Compound, Symmetry, System, Method, Remark, Result
tetragonal CuScSe2, "I-42d, tetragonal", -, ML-r²SCAN+rVV10, -, enthalpy of formation -1.1 eV per atom
amorphous Ga17Ge11Sb20Te52 (at.%), -, -, ML-r²SCAN+rVV10, a learned potential made the glass, E 26 GPa
tetragonal ZrCuN, "P4/nmm, tetragonal", -, ML-HSE06 with spin-orbit coupling, -, predicted band gap Eg 0.0 eV
RhGe/CdSe(000-1) metal-semiconductor junction, -, -, ML-r²SCAN, -, interfacial energy 1.1 J/m²
triclinic Sr5LaZn2Se2NO5, "P-1, triclinic", -, ML-HSE, -, predicted band gap Eg 2.6 eV
AlAs0.25P0.75/Al0.375Ga0.625As0.4375P0.5625 on GaAs(001), -, -, ML-HSE06 with spin–orbit coupling, this method failed a lab check, valence band offset Ev(AlAs0.25P0.75) − Ev(Al0.375Ga0.625As0.4375P0.5625) -0.4 eV
orthorhombic AgMg2InSe4, "Pmn21, orthorhombic", (010) facet, ML-r²SCAN+rVV10, -, surface energy γ 0.5 J/m²
Sr3Pt4Cd7, Immm, (011) surface, ML-r²SCAN, -, surface energy γ 0.8 J/m²
hexagonal HfIr2C2Au, "P63/mmc, hexagonal", -, ML-r²SCAN, -, modulus of elasticity in shear 88 GPa
triclinic H27C27N5O8, "P-1, triclinic", "O vacancy (V_O) diffusion, ion charge: -2, path: the easiest", ML-r²SCAN on a learned potential's paths, -, activation energy for migration 1.1 eV
monoclinic SrTaO2N, "P21, monoclinic", -, ML-r²SCANh, -, electronic part of the relative permittivity (εel) 5.8
monoclinic ordered BSe0.9375S0.0625, "Cm, monoclinic", -, ML-r²SCAN, -, conduction-band effective mass 0.6 mₑ